Surrogate-model predictions

With estimated r²SCAN+rVV10, we obtain for I-42d CuAlS2(110) on F-43m CdS(110) a work of separation of 0.52 J/m².
Calculations on P63/mmc Tm(0001) on Pm-3m ZrRu(110) with estimated r²SCAN+rVV10 yield a work of separation of 3.4 J/m².